GaAs/In0.0625Al0.1875Ga0.75As0.75P0.25, pseudomorphic on GaAs(001) | ML-HSE06 + spin-orbit coupling (remark: this method failed a lab check) | VBO (GaAs relative to In0.0625Al0.1875Ga0.75As0.75P0.25): 0.19 eV
AlSb0.3125As0.6875/Mg0.125Zn0.875Se, pseudomorphic on ZnTe(001) | ML-HSE06 + spin-orbit coupling (remark: this method failed a lab check) | VBO (AlAs0.6875Sb0.3125 relative to Zn0.875Mg0.125Se): 0.82 eV
Ga0.625In0.375As/In0.5Al0.1875Ga0.3125As, pseudomorphic on Ge(001) | ML-HSE06 + spin-orbit coupling (remark: this method failed a lab check) | VBO (In0.375Ga0.625As relative to In0.5Al0.1875Ga0.3125As): 0.09 eV
Ga0.75Al0.25P/Hg0.5Zn0.4375Cd0.0625S, pseudomorphic on AlP(001) | ML-HSE06 + spin-orbit coupling (remark: this method failed a lab check) | VBO (Al0.25Ga0.75P relative to Hg0.5Zn0.4375Cd0.0625S): 0.30 eV
In0.875Al0.125As/Cd0.0625Mg0.9375S0.5Te0.5 on InAs0.625Sb0.375(001) | ML-HSE06 + spin-orbit coupling (remark: this method failed a lab check) | VBO (In0.875Al0.125As relative to Cd0.0625Mg0.9375S0.5Te0.5): 0.90 eV
Al0.3125Ga0.6875Sb/Al0.9375Ga0.0625As0.125Sb0.875 on InAs0.625Sb0.375(001) | ML-HSE06 + spin-orbit coupling (remark: this method failed a lab check) | VBO (Al0.3125Ga0.6875Sb relative to Al0.9375Ga0.0625As0.125Sb0.875): 0.32 eV
ZnTe/Zn0.4375Cd0.5625S0.3125Te0.6875 on InP(001) | ML-HSE06 + spin-orbit coupling (remark: this method failed a lab check) | VBO (ZnTe relative to Zn0.4375Cd0.5625S0.3125Te0.6875): 0.23 eV
In0.3125Ga0.6875As0.6875P0.3125/Hg0.5Zn0.5S on GaP0.9375Sb0.0625(001) | ML-HSE06 + spin-orbit coupling (remark: this method failed a lab check) | VBO (In0.3125Ga0.6875As0.6875P0.3125 relative to Hg0.5Zn0.5S): 1.02 eV
Ga0.5In0.5Sb/ZnS0.3125Se0.5625Te0.125, pseudomorphic on GaAs(001) | ML-HSE06 + spin-orbit coupling (remark: this method failed a lab check) | VBO (In0.5Ga0.5Sb relative to ZnS0.3125Se0.5625Te0.125): 2.03 eV
Hg0.0625Cd0.9375S/In0.4375Ga0.5625P on GaAs(001) | ML-HSE06 + spin-orbit coupling (remark: this method failed a lab check) | VBO (Hg0.0625Cd0.9375S relative to In0.4375Ga0.5625P): -0.78 eV
Al0.375Ga0.625Sb/Al0.4375Ga0.5625Sb on GaSb(001) | ML-HSE06 + spin-orbit coupling (remark: this method failed a lab check) | VBO (Al0.375Ga0.625Sb relative to Al0.4375Ga0.5625Sb): 0.03 eV
In0.0625Al0.875Ga0.0625As/In0.875Ga0.125P on GaAs(110) | ML-HSE06 + spin-orbit coupling (remark: this method failed a lab check) | VBO (In0.0625Al0.875Ga0.0625As relative to In0.875Ga0.125P): -0.14 eV
Ga0.75Al0.25As/In0.1875Ga0.8125P0.6875Sb0.3125, pseudomorphic on GaAs(001) | ML-HSE06 + spin-orbit coupling (remark: this method failed a lab check) | VBO (Al0.25Ga0.75As relative to In0.1875Ga0.8125P0.6875Sb0.3125): -0.39 eV
Ge0.875Sn0.125/Si0.5625Ge0.4375 on Si0.03Ge0.97(001) | ML-HSE06 + spin-orbit coupling (remark: this method failed a lab check) | VBO (Ge0.875Sn0.125 relative to Si0.5625Ge0.4375): 0.59 eV
Si0.5Ge0.375Sn0.125/Ge0.84375Sn0.15625, pseudomorphic on Si(001) | ML-HSE06 + spin-orbit coupling (remark: this method failed a lab check) | VBO (Si0.5Ge0.375Sn0.125 relative to Sn0.15625Ge0.84375): -0.43 eV
Si0.15625Ge0.71875Sn0.125/Ge0.6875Si0.3125, pseudomorphic on GaAs(001) | ML-HSE06 + spin-orbit coupling (remark: this method failed a lab check) | VBO (Si0.15625Ge0.71875Sn0.125 relative to Si0.3125Ge0.6875): 0.35 eV
Cd0.8125Zn0.1875Se/In0.6875Ga0.3125P0.5Sb0.5, pseudomorphic on InP(001) | ML-HSE06 + spin-orbit coupling (remark: this method failed a lab check) | VBO (Zn0.1875Cd0.8125Se relative to In0.6875Ga0.3125P0.5Sb0.5): -1.16 eV
CdTe/Mg0.9375Zn0.0625Te, pseudomorphic on MgS(001) | ML-HSE06 + spin-orbit coupling (remark: this method failed a lab check) | VBO (CdTe relative to Zn0.0625Mg0.9375Te): 0.72 eV
In0.125Ga0.875As0.1875Sb0.8125/In0.1875Al0.5625Ga0.25As0.5625Sb0.4375, pseudomorphic on InAs(110) | ML-HSE06 + spin-orbit coupling (remark: this method failed a lab check) | VBO (In0.125Ga0.875As0.1875Sb0.8125 relative to In0.1875Al0.5625Ga0.25As0.5625Sb0.4375): 0.42 eV
Ga0.125Al0.875As/Ga0.75In0.25P, pseudomorphic on AlP(001) | ML-HSE06 + spin-orbit coupling (remark: this method failed a lab check) | VBO (Al0.875Ga0.125As relative to In0.25Ga0.75P): 0.07 eV
Al0.25In0.75P/AlP0.125As0.875, pseudomorphic on GaAs(110) | ML-HSE06 + spin-orbit coupling (remark: this method failed a lab check) | VBO (In0.75Al0.25P relative to AlAs0.875P0.125): 0.13 eV
Mg0.25Cd0.75S/GaAs, pseudomorphic on Ge(001) | ML-HSE06 + spin-orbit coupling (remark: this method failed a lab check) | VBO (Cd0.75Mg0.25S relative to GaAs): -1.62 eV
Ga0.125In0.875As/Ge, pseudomorphic on InP(001) | ML-HSE06 + spin-orbit coupling (remark: this method failed a lab check) | VBO (In0.875Ga0.125As relative to Ge): -0.50 eV
GaP0.3125As0.6875/Ge, pseudomorphic on Si(001) | ML-HSE06 + spin-orbit coupling (remark: this method failed a lab check) | VBO (GaAs0.6875P0.3125 relative to Ge): -0.75 eV
In0.5625Ga0.4375As0.125Sb0.875/In0.75Al0.0625Ga0.1875As, pseudomorphic on InAs(001) | ML-HSE06 + spin-orbit coupling (remark: this method failed a lab check) | VBO (In0.5625Ga0.4375As0.125Sb0.875 relative to In0.75Al0.0625Ga0.1875As): 0.67 eV
Mg0.3125Zn0.6875Se/Al0.3125Ga0.6875P0.625Sb0.375, pseudomorphic on In0.25Al0.75P(001) | ML-HSE06 + spin-orbit coupling (remark: this method failed a lab check) | VBO (Zn0.6875Mg0.3125Se relative to Al0.3125Ga0.6875P0.625Sb0.375): -1.40 eV
GaAs0.5P0.5/In0.125Al0.875As0.9375P0.0625 on AlP(110) | ML-HSE06 + spin-orbit coupling (remark: this method failed a lab check) | VBO (GaAs0.5P0.5 relative to In0.125Al0.875As0.9375P0.0625): 0.13 eV
In0.3125Al0.6875As0.6875Sb0.3125/MgSe0.75S0.25, pseudomorphic on InP(001) | ML-HSE06 + spin-orbit coupling (remark: this method failed a lab check) | VBO (In0.3125Al0.6875As0.6875Sb0.3125 relative to MgS0.25Se0.75): 2.12 eV
Ga0.875Al0.125N/In0.0625Al0.875Ga0.0625N, pseudomorphic on Cd0.1875Zn0.8125O(0001) | ML-HSE06 + spin-orbit coupling (remark: this method failed a lab check) | VBO (Al0.125Ga0.875N relative to In0.0625Al0.875Ga0.0625N): 0.35 eV
AlSb/In0.4375Al0.5625P0.625Sb0.375, pseudomorphic on In0.125Al0.875Sb(110) | ML-HSE06 + spin-orbit coupling (remark: this method failed a lab check) | VBO (AlSb relative to In0.4375Al0.5625P0.625Sb0.375): 0.04 eV
MgS0.4375Se0.5Te0.0625/In0.25Ga0.75As on InP(110) | ML-HSE06 + spin-orbit coupling (remark: this method failed a lab check) | VBO (MgS0.4375Se0.5Te0.0625 relative to In0.25Ga0.75As): -1.70 eV
Ga0.4375Al0.5625Sb/In0.5Al0.5As0.25P0.75, pseudomorphic on InP(110) | ML-HSE06 + spin-orbit coupling (remark: this method failed a lab check) | VBO (Al0.5625Ga0.4375Sb relative to In0.5Al0.5As0.25P0.75): 1.16 eV